Estimates, from a fitted model

For each compound: ML-estimated bandgap [eV]; ML-estimated mean atomic volume [Å³]
lithium praseodymium oxide (LiPrO2) is 4.8, 12.90
Sr6FeP2N7 is 1.2, 17.43
AgMoAsO6 is 2.8, 12.99
bismuth indium selenide (Bi0.67In1.33Se3) is 1.0, 27.1
orthorhombic carbon diselenide (Cmce) is 3.0, 29.2
zinc bismuth oxide (ZnBiO3) is 1.8, 12.92
Ag0.75Cu0.25InTe2 is 0.9, 31.9
Ba2.95Zn0.05Ho2P4S16 is 3.3, 24.7